Rough figures, taken from calculations and perturbed at random

## bromellite (beryllium oxide), Li–vacancy defect pair ($\mathrm{Li_{Be}}$–$\mathrm{Vac_{O}}$)
approximate hybrid DFT (HSE06) results
donor level (+1/0) above E$_{v}$: 4.3 eV

## ordered Hf$_{0.5}$Zr$_{0.5}$O$_{2}$ (Pc, No. 7), Al–vacancy defect pair ($\mathrm{Al_{Hf}}$–$\mathrm{Vac_{O}}$), an ordered alloy
approximate hybrid DFT (HSE06) results
transition level (-1/-3) above E$_{v}$: 5.57 eV

## hexagonal gallium nitride, As–B defect pair ($\mathrm{As_{N}}$–$\mathrm{B_{Ga}}$)
approximate hybrid DFT (HSE06) results
donor level (+1/0) above E$_{v}$: 0.34 eV

## wurtzite aluminum nitride (P6$_{3}$mc, No. 186), Zr–N defect pair ($\mathrm{Zr_{Al}}$–$\mathrm{N_{i}}$)
approximate hybrid DFT (HSE06) results
transition level (0/-2) above E$_{v}$: 4.93 eV

## hexagonal lanthanum oxide (P$\bar{3}$m1, No. 164), O vacancy defect ($\mathrm{Vac_{O}}$)
approximate hybrid DFT (HSE06) results
donor level (+1/0) above E$_{v}$: 4.01 eV

## diamond-cubic germanium, S-vacancy complex ($\mathrm{S_{Ge}}$–$\mathrm{Vac_{Ge}}$)
approximate hybrid DFT (HSE06) results
donor level (+1/0) above E$_{v}$: 0.34 eV

## ferroelectric orthorhombic hafnium oxide, Ti dopant on a Hf site ($\mathrm{Ti_{Hf}}$)
approximate hybrid DFT (HSE06) results
acceptor level (0/-1) above E$_{v}$: 3.63 eV

## cubic yttrium oxide, F–Si defect pair ($\mathrm{F_{O}}$–$\mathrm{Si_{Y}}$)
approximate hybrid DFT (HSE06) results
triple donor level (+3/+2) above E$_{v}$: 0.56 eV